Surrogate-model predictions

LaPd$_3$ (100) (Pm$\bar{3}$m)/Ca$_4$Bi$_2$O (001) (I4/mmm) by ML-estimated r2SCAN+rVV10 (remark: this method failed a lab check: work of separation) → work of separation 1.66 J/m²
Bi$_2$S$_3$ (100) (Pnma)/CuInS$_2$ (110) (I$\bar{4}$2d) by ML-estimated r2SCAN+rVV10 → work of separation 0.44 J/m²
I4/mmm Gd2BiO2(101) on C2/m Hf2Te(001) by ML-estimated r2SCAN+rVV10 → work of separation 1.19 J/m²
Ta (110) (Im$\bar{3}$m)/Cu$_3$TaS$_4$ (110) (P$\bar{4}$3m) by ML-estimated r2SCAN+rVV10 (remark: this method failed a lab check: work of separation) → work of separation 2.47 J/m²
PtTe (0001) (R$\bar{3}$m)/GeF$_2$ (101) (P2$_1$2$_1$2$_1$) by ML-estimated r2SCAN+rVV10 (remark: this method failed a lab check: work of separation) → work of separation 0.21 J/m²
WSi$_2$ (110) (I4/mmm)/KF (100) (Fm$\bar{3}$m) by ML-estimated r2SCAN+rVV10 (remark: this method failed a lab check: work of separation) → work of separation 0.51 J/m²
P63/mmc Zr3Al3C5(0001) on P63/mmc AlTi4N3(0001) by ML-estimated r2SCAN+rVV10 → work of separation 3.85 J/m²
P6/mmm MgB2(10-10) on Pna21 MgSiN2(010) by ML-estimated r2SCAN+rVV10 (remark: this method failed a lab check: work of separation) → work of separation 2.35 J/m²